Rough figures, taken from calculations and perturbed at random

When the P–vacancy pair (E center) (P_{Si}–v_{Si}) in Si is calculated with approximate HSE06 hybrid DFT (remark: the host may rearrange around v_Si(-2)), the binding energy (P_{Si}¹⁺ + v_{Si}²⁻ → (P_{Si}-v_{Si})¹⁻, > 0 is attractive) is 1.36 eV.
When Be on C's site next to P on C's site in C (space group Fd-3m) is calculated with approximate HSE06 hybrid DFT, the binding energy (Be_{C}²⁻ + P_{C}¹⁺ → (Be_{C}-P_{C})¹⁻, > 0 is attractive) is 1.98 eV.
When La substituting for Hf adjacent to La substituting for Hf (La_{Hf}–La_{Hf}) in monoclinic HfO₂ (space group #14) is calculated with approximate HSE06 hybrid DFT (remark: the host may rearrange around La_Hf–La_Hf(+1); a lower state of La_Hf–La_Hf(+1) may be missing; the host may rearrange around La_Hf(+1)), the binding energy (La_{Hf}⁰ + La_{Hf}¹⁺ → (La_{Hf}-La_{Hf})¹⁺, > 0 is attractive) is 1.13 eV.
When Hf substituting for Y adjacent to Hf substituting for Y (Hf_{Y}–Hf_{Y}) in cubic Y₂O₃ (space group #206) is calculated with approximate HSE06 hybrid DFT, the binding energy (Hf_{Y}¹⁻ + Hf_{Y}⁰ → (Hf_{Y}-Hf_{Y})¹⁻, > 0 is attractive) is -0.12 eV.
We ran approximate HSE06 hybrid DFT on Zr substituting for Ga adjacent to a Ga vacancy defect (Zr_{Ga}–v_{Ga}) in β-Ga₂O₃ (space group #12) (remark: Zr_Ga–v_Ga can rearrange into a lower defect; v_Ga can rearrange into a lower defect) and found that its binding energy (neutral pair from neutral constituents, > 0 is attractive) is 3.14 eV.
When C substituting for O adjacent to La substituting for Zr (C_{O}–La_{Zr}) in baddeleyite (ZrO₂) is calculated with approximate HSE06 hybrid DFT (remark: the host may rearrange around C_O(+4)), the binding energy (C_{O}⁴⁺ + La_{Zr}¹⁻ → (C_{O}-La_{Zr})³⁺, > 0 is attractive) is 1.61 eV.
We ran approximate HSE06 hybrid DFT on Ca substituting for Ga adjacent to Si substituting for Ga (Ca_{Ga}–Si_{Ga}) in gallium nitride (GaN) and found that its binding energy (neutral pair from neutral constituents, > 0 is attractive) is 3.53 eV.
When Sc substituting for Al adjacent to a N interstitial (Sc_{Al}–Nᵢ) in aluminum nitride (AlN) is calculated with approximate HSE06 hybrid DFT, the binding energy (Sc_{Al}⁰ + Nᵢ¹⁺ → (Sc_{Al}-Nᵢ)¹⁺, > 0 is attractive) is 0.07 eV.
We ran approximate HSE06 hybrid DFT on Mg on Ga's site next to O on As's site in zinc-blende GaAs (space group F-43m) and found that its binding energy (Mg_{Ga}¹⁻ + O_{As}⁰ → (Mg_{Ga}-O_{As})¹⁻, > 0 is attractive) is 1.33 eV.
When B substituting for Mg adjacent to B substituting for Mg (B_{Mg}–B_{Mg}) in magnesium oxide (MgO) is calculated with approximate HSE06 hybrid DFT, the binding energy (B_{Mg}⁰ + B_{Mg}⁰ → (B_{Mg}-B_{Mg})⁰, > 0 is attractive) is 4.53 eV.
When Al substituting for Si adjacent to Mg substituting for Si (Al_{Si}–Mg_{Si}) in 4H-SiC (space group #186) is calculated with approximate HSE06 hybrid DFT, the binding energy (Al_{Si}¹⁻ + Mg_{Si}⁰ → (Al_{Si}-Mg_{Si})¹⁻, > 0 is attractive) is 0.32 eV.
We ran approximate HSE06 hybrid DFT on Al on Zn's site next to interstitial F in InGaZnO4 (space group P2/m) (an ordered alloy) (remark: F_i can rearrange into a lower defect) and found that its binding energy (Al_{Zn}¹⁺ + Fᵢ¹⁻ → (Al_{Zn}-Fᵢ)⁰, > 0 is attractive) is 0.72 eV.
When Bi on Ge's site next to a vacancy of Ge in diamond-cubic Ge (space group Fd-3m) is calculated with approximate HSE06 hybrid DFT, the binding energy (Bi_{Ge}¹⁺ + v_{Ge}³⁻ → (Bi_{Ge}-v_{Ge})²⁻, > 0 is attractive) is 1.89 eV.
When F substituting for O adjacent to N substituting for O (F_{O}–N_{O}) in ordered Hf₀.₅Zr₀.₅O₂ (space group #7) (an ordered alloy) is calculated with approximate HSE06 hybrid DFT, the binding energy (F_{O}¹⁻ + N_{O}¹⁻ → (F_{O}-N_{O})²⁻, > 0 is attractive) is 0.06 eV.
We ran approximate HSE06 hybrid DFT on S substituting for N adjacent to a B vacancy defect (S_{N}–v_{B}) in cubic BN and found that its binding energy (S_{N}¹⁺ + v_{B}²⁻ → (S_{N}-v_{B})¹⁻, > 0 is attractive) is 4.47 eV.
When an O vacancy defect adjacent to interstitial H (v_{O}–Hᵢ) in hexagonal GeO₂ is calculated with approximate HSE06 hybrid DFT, the binding energy (v_{O}⁰ + Hᵢ¹⁺ → (v_{O}-Hᵢ)¹⁺, > 0 is attractive) is 0.72 eV.
When Si on La's site next to Sr on La's site in hexagonal La2O3 (space group P-3m1) is calculated with approximate HSE06 hybrid DFT, the binding energy (Si_{La}¹⁺ + Sr_{La}⁰ → (Si_{La}-Sr_{La})¹⁺, > 0 is attractive) is 0.87 eV.
We ran approximate HSE06 hybrid DFT on C substituting for Al adjacent to Y substituting for Al (C_{Al}–Y_{Al}) in sapphire (Al₂O₃) (remark: the host may rearrange around C_Al–Y_Al(+3)) and found that its binding energy (C_{Al}²⁺ + Y_{Al}¹⁺ → (C_{Al}-Y_{Al})³⁺, > 0 is attractive) is 0.79 eV.